ZnGa2GeN4 (space group I-42m), S on N's site / ML-r2SCAN with HSE06 band edges (remark: further charges may be stable) / ε(+/0) − E$_{v}$ 3.02 eV
Be$_{2}$Ge$_{2}$As$_{3}$P (space group #5), substitutional Al impurity at the Ge site / ML-DD-RSH-CAM (remark: further charges may be stable) / ε(+/0) − E$_{v}$ 0.01 eV
Cd$_{2}$MgTeSe$_{2}$ (space group #43), vacant Cd site / ML-DFT-HSE06 (remark: further charges may be stable) / ε(+/0) − E$_{v}$ 0.35 eV
BaMg3TiN4 (space group Cm), Ti vacancy / ML-DFT-HSE06 (remark: further charges may be stable) / ε(+/0) − E$_{v}$ 1.55 eV
In$_{7}$GeIrO$_{8}$ (space group #216), substitutional I impurity at the O site / ML-r2SCAN with HSE06 band edges (remark: further charges may be stable) / ε(+/0) − E$_{v}$ 1.46 eV
SnSi$_{3}$O$_{8}$ (space group #71), substitutional N impurity at the O site / ML-r2SCAN with HSE06 band edges (remark: further charges may be stable) / ε(+/0) − E$_{v}$ 0.54 eV
Mg2Cd3Se5 (space group I-4m2), In on Cd's site / ML-DD-RSH-CAM (remark: further charges may be stable) / ε(+/0) − E$_{v}$ 2.87 eV
niobium trisulfide (NbS$_{3}$) (space group #14), substitutional F impurity at the S site / ML-r2SCAN+rVV10 with HSE06 band edges (remark: further charges may be stable) / ε(+/0) − E$_{v}$ 0.32 eV
CuSO$_{3}$ (space group #12), Cu self-interstitial / ML-r2SCAN+rVV10 with HSE06 band edges (remark: further charges may be stable) / ε(+/0) − E$_{v}$ 2.02 eV
Ca2GeO4 (space group Pnma), As on Ge's site / ML-r2SCAN with HSE06 band edges (remark: further charges may be stable) / ε(+/0) − E$_{v}$ 3.97 eV
Zn$_{7}$MgO$_{8}$ (space group #156), Li in an interstitial position / ML-DFT-HSE06 (remark: further charges may be stable) / ε(+/0) − E$_{v}$ 2.80 eV
SnBe$_{2}$GeAs$_{4}$ (space group #82), substitutional O impurity at the As site / ML-DFT-HSE06 (remark: further charges may be stable) / ε(+/0) − E$_{v}$ 0.08 eV
CaCo2O4 (space group Pnma), Ni on Co's site / ML-r2SCAN with HSE06 band edges (remark: further charges may be stable) / ε(+/0) − E$_{v}$ 1.12 eV
MgZn3O4 (space group Cm), F on O's site / ML-DFT-HSE06 (remark: further charges may be stable) / ε(+/0) − E$_{v}$ 3.06 eV
CuBi$_{2}$KS$_{4}$ (space group #36), substitutional Ni impurity at the Cu site / ML-DD-RSH-CAM (remark: further charges may be stable) / ε(+/0) − E$_{v}$ 1.59 eV
Si$_{9}$Tc$_{2}$As$_{12}$W$_{3}$ (space group #60), substitutional N impurity at the Si site / ML-DFT-HSE06 (remark: further charges may be stable) / ε(+/0) − E$_{v}$ 0.35 eV
Bi$_{2}$YO$_{4}$I (space group #123), substitutional Cl impurity at the O site / ML-DFT-HSE06 (remark: further charges may be stable) / ε(+/0) − E$_{v}$ 2.16 eV
PtMgLa$_{2}$O$_{6}$ (space group #14), substitutional N impurity at the O site / ML-DD-RSH-CAM (remark: further charges may be stable) / ε(+/0) − E$_{v}$ 1.64 eV
Cs2Zn(H2V2O7)2·2H2O (space group P-1), interstitial O / ML-r2SCAN with HSE06 band edges (remark: further charges may be stable) / ε(+/0) − E$_{v}$ 1.53 eV
AlGaInSb$_{3}$ (space group #44), substitutional Au impurity at the In site / ML-DFT-HSE06 (remark: further charges may be stable) / ε(+/0) − E$_{v}$ 0.01 eV
In$_{2}$Sr$_{3}$P$_{4}$ (space group #58), substitutional Ge impurity at the In site / ML-DFT-HSE06 (remark: further charges may be stable) / ε(+/0) − E$_{v}$ 1.27 eV
gallium tantalate (GaTaO$_{4}$) (space group #13), substitutional W impurity at the Ta site / ML-DFT-HSE06 (remark: further charges may be stable) / ε(+/0) − E$_{v}$ 3.79 eV
Hf2Ti6Zn8S3N14 (space group P1), S on N's site / ML-DFT-HSE06 (remark: further charges may be stable) / ε(+/0) − E$_{v}$ 2.50 eV
Cs2Sc2TiSe6 (space group C2/m), Se vacancy / ML-r2SCAN with HSE06 band edges (remark: further charges may be stable) / ε(+/0) − E$_{v}$ 1.35 eV
GeAsO$_{4}$ (space group #12), vacant As site / ML-DFT-HSE06 (remark: further charges may be stable) / ε(+/0) − E$_{v}$ 1.60 eV
Sr4P2O (space group I4/mmm), O vacancy / ML-DD-RSH-CAM (remark: further charges may be stable) / ε(+/0) − E$_{v}$ 1.90 eV
silicon carbide (SiC) (space group #186), substitutional N impurity at the C site / ML-DFT-HSE06 (remark: further charges may be stable) / ε(+/0) − E$_{v}$ 2.94 eV
lanthanum nitride (LaN) (space group #225), N self-interstitial / ML-DFT-HSE06 (remark: further charges may be stable) / ε(+/0) − E$_{v}$ 0.52 eV
BiSbSe$_{4}$ (space group #1), Sb self-interstitial / ML-DFT-HSE06 (remark: further charges may be stable) / ε(+/0) − E$_{v}$ 1.10 eV
ZnCu$_{2}$GeSeS$_{3}$ (space group #1), substitutional Al impurity at the Zn site / ML-DD-RSH-CAM (remark: further charges may be stable) / ε(+/0) − E$_{v}$ 2.02 eV
Mg$_{2}$BaO$_{4}$ (space group #88), vacant O site / ML-r2SCAN with HSE06 band edges (remark: further charges may be stable) / ε(+/0) − E$_{v}$ 1.12 eV
BeHgSe$_{2}$ (space group #122), substitutional Ga impurity at the Be site / ML-DD-RSH-CAM (remark: further charges may be stable) / ε(+/0) − E$_{v}$ 2.24 eV